Surrogate-model predictions

{"formula": "MoSi2(101) (I4/mmm) deposited on SmRh(100) (Pm-3m)", "xc": "ML-r2SCAN+rVV10", "work of separation W_sep [J m-2]": 4.42}
{"formula": "LiGa(111) (Fd-3m) deposited on PtSe2(0001) (P-3m1)", "xc": "ML-r2SCAN+rVV10", "work of separation W_sep [J m-2]": 0.76}
{"formula": "Fddd TiGe2(111) on I4/mcm Mo5Si3(100)", "xc": "ML-r2SCAN+rVV10", "work of separation W_sep [J m-2]": 3.56}
{"formula": "SrMoO4(101) (I41/a) deposited on GaN(10-10) (P63mc)", "xc": "ML-r2SCAN+rVV10", "work of separation W_sep [J m-2]": 1.04}
{"formula": "Ag(001) on top of Al-terminated AlB2(0001)", "xc": "ML-r2SCAN+rVV10", "remark": "this method has passed no lab check, and failed one on pairs that react", "work of separation W_sep [J m-2]": 2.19}
{"formula": "P63/mmc Ti2GaC(0001) on Pm-3m SmRh(111)", "xc": "ML-r2SCAN+rVV10", "work of separation W_sep [J m-2]": 3.75}
{"formula": "Ni3Sn4(001) (C2/m) deposited on AlInP2(001) (P-4m2) [zincblende (100)]", "xc": "ML-r2SCAN+rVV10", "remark": "this method failed a lab check: work of separation", "work of separation W_sep [J m-2]": 1.2}
{"formula": "R-3 ZnPtF6(01-12) on P42/mnm TiO2(110)", "xc": "ML-r2SCAN+rVV10", "work of separation W_sep [J m-2]": 0.31}
{"formula": "Gd2BiO2(001) (I4/mmm) deposited on Na(100) (Im-3m)", "xc": "ML-r2SCAN+rVV10", "work of separation W_sep [J m-2]": 1.37}
{"formula": "Pnma Co2Si(100) on Pa-3 MgTe2(110)", "xc": "ML-r2SCAN+rVV10", "remark": "this method failed a lab check: work of separation", "work of separation W_sep [J m-2]": 2.43}
{"formula": "TiW(100) (Fd-3m) [bcc (100)] deposited on MgTe2(100) (Pa-3)", "xc": "ML-r2SCAN+rVV10", "remark": "this method failed a lab check: work of separation", "work of separation W_sep [J m-2]": 2.52}
{"formula": "TbZn(100) (Pm-3m) deposited on In4Se3(100) (Pnnm)", "xc": "ML-r2SCAN+rVV10", "remark": "this method failed a lab check: work of separation", "work of separation W_sep [J m-2]": 2.72}
{"formula": "Pmmn Cu3Ge(001) on Pm-3m Mg3NF3(100)", "xc": "ML-r2SCAN+rVV10", "remark": "this method failed a lab check: work of separation", "work of separation W_sep [J m-2]": 1.18}
{"formula": "P63/mmc AlTi4N3(0001) on Fm-3m SrF2(110)", "xc": "ML-r2SCAN+rVV10", "remark": "this method failed a lab check: work of separation", "work of separation W_sep [J m-2]": 0.6}
{"formula": "Pm-3m RuAl(100) on P63/mmc LiO(10-12)", "xc": "ML-r2SCAN+rVV10", "remark": "this method failed a lab check: work of separation", "work of separation W_sep [J m-2]": 6.34}
{"formula": "Pnma Pd3B(010) on Pmmn CuTe(001)", "xc": "ML-r2SCAN+rVV10", "work of separation W_sep [J m-2]": 1.32}
{"formula": "NiSi2(111) (Fm-3m) deposited on ZnS(110) (F-43m)", "xc": "ML-r2SCAN+rVV10", "remark": "this method failed a lab check: work of separation", "work of separation W_sep [J m-2]": 0.74}
{"formula": "Ti2Se(010) (Pnnm) deposited on AuSn(10-10) (P63/mmc)", "xc": "ML-r2SCAN+rVV10", "work of separation W_sep [J m-2]": 2.17}
{"formula": "RuAl(100) (Pm-3m) deposited on Ba2ZrS4(001) (I4/mmm)", "xc": "ML-r2SCAN+rVV10", "remark": "this method failed a lab check: work of separation", "work of separation W_sep [J m-2]": 1.86}
{"formula": "I4/mcm Cr5B3(001) on I4/mmm NbGa3(001)", "xc": "ML-r2SCAN+rVV10", "work of separation W_sep [J m-2]": 5.74}
{"formula": "ScB12(111) (Fm-3m) deposited on BeO(0001)B (P63mc)", "xc": "ML-r2SCAN+rVV10", "remark": "this method failed a lab check: work of separation", "work of separation W_sep [J m-2]": 2.99}
{"formula": "Ga(010) on top of B-terminated ScB2(0001)", "xc": "ML-r2SCAN+rVV10", "remark": "this method has passed no lab check, and failed one on pairs that react", "work of separation W_sep [J m-2]": 3.13}
{"formula": "CoAl2O4(100) (Fd-3m) deposited on CdS(100) (F-43m)", "xc": "ML-r2SCAN+rVV10", "work of separation W_sep [J m-2]": 2.07}
{"formula": "TiSi2(001) (Cmcm) deposited on Rh2P(100) (Fm-3m)", "xc": "ML-r2SCAN+rVV10", "work of separation W_sep [J m-2]": 4.79}
{"formula": "Ag(111) on top of Ta-terminated Ta2AlC(0001)", "xc": "ML-r2SCAN+rVV10", "remark": "this method has passed no lab check, and failed one on pairs that react", "work of separation W_sep [J m-2]": 3.14}
{"formula": "Hf3Ge2(100) (P4/mbm) deposited on Pd3S(001) (Cmcm)", "xc": "ML-r2SCAN+rVV10", "work of separation W_sep [J m-2]": 3.99}
{"formula": "Be(0001) (P63/mmc) deposited on Hf5Si3(0001) (P63/mcm)", "xc": "ML-r2SCAN+rVV10", "work of separation W_sep [J m-2]": 3.14}
{"formula": "Pmc21 AlGaN2(010) [wurtzite (10-10)] on P63/mmc MoTe2(0001)", "xc": "ML-r2SCAN+rVV10", "work of separation W_sep [J m-2]": 0.49}
{"formula": "SiO2(001) (I-42d) deposited on ScNbO4(010) (P2/c)", "xc": "ML-r2SCAN+rVV10", "work of separation W_sep [J m-2]": 2.38}
{"formula": "Zr(0001) on top of S-terminated Ti2SC(0001)", "xc": "ML-r2SCAN+rVV10", "remark": "this method has passed no lab check, and failed one on pairs that react", "work of separation W_sep [J m-2]": 3.45}
{"formula": "P63/m Nb3S4(10-10) on Pnma GeSe(001)", "xc": "ML-r2SCAN+rVV10", "remark": "this method failed a lab check: work of separation", "work of separation W_sep [J m-2]": 0.97}
{"formula": "Pnma NiGe(001) on P6/mmm YGa2(10-11)", "xc": "ML-r2SCAN+rVV10", "work of separation W_sep [J m-2]": 2.24}